In place of calculations or measurements, all entries below give a machine-learned model's estimate of what the named method would yield. Some random noise has been added.

In the case of a layer of Al3Sc(111) on a substrate of B-ended aluminium diboride-type HfB2(0001) with an amount of Cr equivalent to 1/3 ML sandwiched between them (remark: this method has passed no lab check, and failed one on pairs that react), the separation energy per unit area (after relaxation, impurity kept on the side that minimizes the energy) from ML-r2SCAN+rVV10 is about 3.6 J/m².
With the ML-r2SCAN functional, the relaxed work of separation (cost per unit area of detaching the film, with the impurity on the more favourable face) for rhenium trioxide-type ReO3(110) coated with Ir(001), with H at 0.81 monolayer coverage at the boundary (remark: not checked against measurements) works out to 0.24 J/m2.
The short answer is that the ML-r2SCAN work of separation after relaxation for TiAl(101) in contact with Hf-ended SrHfO3(010) (orthorhombic perovskite structure) across an interface containing 10.0 atoms/nm² of Mg (remark: not checked against measurements) is 0.6 J/m2.
Evaluating the work of separation for the Au(111)/NbSi2(11-21) (C40 structure) interface after the addition of 12.1 B atoms per square nanometre (remark: not checked against measurements) with ML-r2SCAN gives 1.5 J/m2.
Here the interfacial work of separation for Sn(100) on W5Si3-type Mo5Si3(101) with 6.7e14 atoms/cm² of H trapped beneath the film (remark: not checked against measurements) is given by ML-r2SCAN as 1.1 J/m².
Note on Al(111) on TiSi-ended Mn5Si3-type Ti5Si3(0001) with an amount of Mn equivalent to 0.43 ML where the two meet (remark: not checked against measurements): interfacial work of separation (both surfaces relaxed, impurity retained by the one that binds it more strongly) with ML-r2SCAN is 3.20 J/m².
With the ML-r2SCAN+rVV10 functional, the interfacial work of separation (both surfaces relaxed, impurity retained by the one that binds it more strongly) for the Pt(001)/HfO2(-111) (baddeleyite structure) interface with F impurities at 3.1e14 cm⁻² (remark: this method failed a lab check: a work of adhesion's change between two substrates) works out to about 1.55 J/m².
We consider In(101) on Al-ended Ta2AlC(0001) (211 MAX structure) with 7.2 atoms/nm² of C where the two meet (remark: not checked against measurements), for which the ML-r2SCAN film-substrate work of separation (including relaxation, with the impurity remaining on the surface where it is more stable) is 0.7 J/m2.
Property: work of separation after relaxation; system: an overlayer of Rh(001) on Ga2O3(100) (β-gallia structure) with H at a dose of 1.1e15 cm^-2 at the buried interface (remark: not checked against measurements); ML-r2SCAN value: about 0.5 J/m².
With exchange and correlation described by ML-r2SCAN+rVV10, the work of adhesion (energy per area to part the interface into relaxed surfaces, leaving the impurity where the energy is lower) for an overlayer of Mg(0001) on NbC(001) (rock salt structure) with H at 0.33 monolayer coverage at the buried interface (remark: this method has passed no lab check, and failed one on pairs that react) is 1.5 J/m².
